## HoAgSe2 (P4_32_12)
ML-r2SCANh results
static dielectric constant κ: 15.3

## RbCaTaS4 (P2_1/m)
ML-r2SCAN and r2SCAN+rVV10 results
static dielectric constant κ: 8.1

## K6Pb2O5 (P-1)
ML-r2SCAN and HSE06 results
static dielectric constant κ: 8.3

## Tl2Al2W3MoO16 (P3m1)
ML-r2SCAN results
static dielectric constant κ: 10.3

## NaTm4AuSe2S6 (P1)
ML-r2SCAN results
static dielectric constant κ: 15.6

## CaP2O6 (P-31m)
ML-r2SCAN results
static dielectric constant κ: 8.9

## Gd3Si2S8Br (C2/c)
ML-r2SCAN and r2SCAN+rVV10 results
static dielectric constant κ: 14.5

## SiAs2O5 (Cmc21)
ML-r2SCAN results
static dielectric constant κ: 6.31

## La4N2S3 (C2/m)
ML-r2SCAN results
static dielectric constant κ: 17.2

## Cs2CdI4 (Pnma)
ML-r2SCAN and r2SCAN+rVV10 results
static dielectric constant κ: 6.9

## Cd3Ru8S19 (Pmn2_1)
ML-r2SCAN+rVV10 results
static dielectric constant κ: 17.3

## Li6Zn5SnSb4 (I-4)
ML-r2SCAN+rVV10 results
static dielectric constant κ: 21.2

## BeAl2SiO6 (C2)
ML-r2SCAN results
static dielectric constant κ: 7.9

## TaOCl3 (P4_2/mnm)
ML-r2SCAN results
static dielectric constant κ: 9.4

## AlC6As (P6_3mc)
ML-r2SCAN results
static dielectric constant κ: 5.27

## SrSeF6 (Fm-3m)
ML-HSE06 results
static dielectric constant κ: 6.9

## Cs2RhF6 (P-3m1)
ML-r2SCAN and HSE06 results
static dielectric constant κ: 5.76

## CeTh3O8 (P1)
ML-r2SCAN results
static dielectric constant κ: 25.0

## Na2Zn2HgS4 (Pbca)
ML-r2SCAN results
static dielectric constant κ: 11.8

## GaAl15C8S8 (C2)
ML-r2SCAN and r2SCAN+rVV10 results
static dielectric constant κ: 9.3

## Ba3Al10GeO20 (C2/m)
ML-r2SCAN+U+rVV10, with HSE06's ε∞ results
static dielectric constant κ: 10.0

## Ag2MgGeS4 (Pmn2_1)
ML-r2SCANh results
static dielectric constant κ: 7.7

## BaSr2Al4B2S12 (Pnma)
ML-r2SCAN results
static dielectric constant κ: 10.3

## sanbornite (BaSi2O5)
ML-r2SCAN+rVV10 results
static dielectric constant κ: 7.4